Neither calculated nor measured, every value below is a machine-learned model's estimate of what the named method would find. Some random noise has been added.

When a defect pair of a substitutional Au atom and a Ru interstitial defect (Au_Ge–Ru_i) in α-germanium is treated with surrogate HSE, the binding energy (positive if they attract) (between neutral defects) is about 1.3 eV.
If surrogate HSE is used for Pd on Si's site next to interstitial Ru in zinc-blende SiGe (F-43m, an ordered alloy), the resulting pairing energy for neutral defects (energy released on pairing) is 2.0 eV.
Result for a defect pair of a vanadium interstitial and a Zn interstitial in Si-I, surrogate HSE level, binding energy (positive if they attract) (between neutral defects): 0.9 eV.
Property: complex binding energy (neutral defects, > 0 is attractive); system: the Pd-Cd pair (Pd(i)–Cd(Ge)) in zinc-blende SiGe (ordered alloy phase); surrogate HSE value: about 1.58 eV.
[surrogate HSE] The binding energy (positive if they attract) (between neutral defects) for the (O_{Ge} + Mnᵢ) complex in diamond-cubic germanium is 2.98 eV.
Here the total binding energy for the vacancy-centred BiTe2V cluster in diamond cubic Si (remark: all defects neutral) is given by surrogate HSE as 7.47 eV.
Our surrogate HSE estimate of the binding energy (neutral pair from neutral constituents, energy released on pairing) for a substitutional niobium impurity neighboring a substitutional tellurium impurity in Si-I is 1.5 eV.
Estimated E_b for neutral pair from neutral constituents (> 0 is attractive) for Be on Ge's site next to vanadium on Ge's site in diamond-cubic Ge (Fd-3m) (surrogate HSE): 0.6 eV.
For Ag replacing Ge neighboring Bi replacing Ge (Ag_Ge–Bi_Ge) in zinc-blende Si0.5Ge0.5 (ordered alloy), we find the surrogate HSE association energy (energy released on pairing) for neutral defects to be 1.20 eV.
With exchange and correlation described by surrogate HSE, the binding energy E$_b$ (neutral pair from neutral constituents, positive if bound) for the Au$_{Si}$–Na$_{i}$ center in zinc blende SiGe (F$\bar{4}$3m, #216, ordered mixed crystal) is 1.55 eV.
For a single Fe interstitial attached to the vacancy-centred B4V cluster in diamond cubic Si (Fd-3m), the neutral-interstitial binding energy expected from surrogate HSE is 2.15 eV.
